Properties predicted by machine learning for real and hypothetical materials (not simulated directly).

[ML-r2SCAN+rVV10] AgMg(110) on NbSi2(11−21) (C40 structure) (remark: this method failed a lab check): work of adhesion Wad (at most 2γ_metal) = 2.11 J/m^2